At the ML-r²SCAN level, NbRh4In3 in Im-3m shows a Drude plasma energy ħΩ_p of 3.48 eV.
At the ML-r²SCAN+D3 level, amorphous As23Ga17Te54Se6 (remark: a learned potential made the glass) shows a ΔEf of -0.07 eV atom⁻¹.